Rough figures, taken from calculations and perturbed at random

approximate hybrid DFT (HSE06) run on monoclinic hafnium dioxide (space group #14), sulfur–strontium complex (S_O–Sr_Hf) finished: complex binding energy for S_O (q = +2) + Sr_Hf (q = -2) ⇌ (S_O-Sr_Hf) (q = 0) (> 0 is attractive) = 1.91 eV